Learned estimates of DFT results for possibly hypothetical materials (not simulated directly)

GeAsTe<sub>3</sub> [P2<sub>1</sub>/m, no. 11] by ML-r2SCAN+rVV10 -> vibrational free energy at 200 K -21.2 meV atom⁻¹
AsTeSe<sub>2</sub> [C2/c, no. 15] by ML-r2SCAN meta-GGA -> vibrational free energy at 200 K -17.1 meV atom⁻¹
Na<sub>3</sub>TaO<sub>4</sub> (sodium orthotantalate) [P2/c, no. 13] by ML-r2SCAN meta-GGA -> vibrational free energy at 200 K 48.2 meV atom⁻¹
MgHgAuAlO4 [P2/m] by ML-r2SCAN meta-GGA -> vibrational free energy at 200 K 51.9 meV atom⁻¹
InSm2N3 [Cmc21, No. 36] by ML-r2SCAN meta-GGA -> vibrational free energy at 200 K 38.1 meV atom⁻¹
SrI2-type calcium dichloride by ML-r2SCAN meta-GGA -> vibrational free energy at 200 K 5.2 meV atom⁻¹
Sr<sub>2</sub>ZnGe<sub>2</sub>O<sub>7</sub> [P-42<sub>1</sub>m, no. 113] by ML-r2SCAN meta-GGA -> vibrational free energy at 200 K 48.5 meV atom⁻¹
YbTeI<sub>2</sub>F<sub>2</sub> [Pbca, no. 61] by ML-r2SCAN meta-GGA -> vibrational free energy at 200 K -12.2 meV atom⁻¹